amorphous Al58Mg18B16Ti8 oxide by ML-r²SCAN+rVV10 (remark: a learned potential made the glass) -> ⟨CN_cation⟩ 4.4
Cs2SO4 [Pnma], (100) surface by ML-r²SCAN -> occupied surface-state energy relative to the VBM 0.36 eV
HfNi<sub>5</sub>Au<sub>6</sub> [R-3m, No. 166] by ML-r²SCAN -> interband contribution to ε<sub>2</sub> at 0.75 eV 59
MnIn<sub>2</sub>TeS<sub>3</sub> [P1, No. 1] by ML-r²SCAN+rVV10 and PBEsol+U -> magnitude of d<sub>h</sub> 1.8 pC/N